Estimates for ideal, clean interfaces

formula, functional, remark, W_sep [J/m^2]
P63/mmc BaAgP(0001)/P4mm BaTiO3(210), surrogate r2SCAN+rVV10, -, 1.1
R-3m B6O(0001)/Ibam SiS2(100), surrogate r2SCAN+rVV10, -, 1
Pnma HfSi(001) on C2/c Ta2O5(110), surrogate r2SCAN+rVV10, this method failed a lab check: work of separation, 1.6
P63/mmc MoSe2(0001)/R-3m RbTbSe2(0001), surrogate r2SCAN+rVV10, -, 0.3
TiN(001) bonded to B-terminated rhenium diboride-structured ReB2(0001), surrogate r2SCAN+rVV10, "this method has passed no lab check, and failed one on pairs that react", 1.9
Fm-3m DyH2(110) on Pm-3m Cu3Au(100), surrogate r2SCAN+rVV10, -, 2.1
P-6m2 ZrTe(10-10)/P41212 TeO2(100), surrogate r2SCAN+rVV10, this method failed a lab check: work of separation, 0.2
P6/mmm ZrB2(11-20)/I41/a SrMoO4(112), surrogate r2SCAN+rVV10, this method failed a lab check: work of separation, 1.8
I4/mmm WSi2(110)/P63/mmc K3Sb(0001), surrogate r2SCAN+rVV10, this method failed a lab check: work of separation, 0.8
P-4m2 CdZnTe2(100) [zincblende (110)]/F-43m InSb(110), surrogate r2SCAN+rVV10, -, 0.9
Cmcm TiSi2(001)/Pnma BaI2(001), surrogate r2SCAN+rVV10, this method failed a lab check: work of separation, 0.4
Rh(111) bonded to FeSi-structured RhSi(001), surrogate r2SCAN+rVV10, "this method has passed no lab check, and failed one on pairs that react", 3.9
Fd-3m Bi2Ru2O7(110)/Pnnm CaCl2(010), surrogate r2SCAN+rVV10, this method failed a lab check: work of separation, 0.7
Im-3m Mo(110) on I4/mcm Pt3Ge(112), surrogate r2SCAN+rVV10, -, 4.6
P63/mmc Ru(10-10)/P4/mmm CoPt(001), surrogate r2SCAN+rVV10, -, 5.2
I4/mmm Rb2CaH4(001)/Fm-3m Na2Te(111), surrogate r2SCAN+rVV10, -, 0.3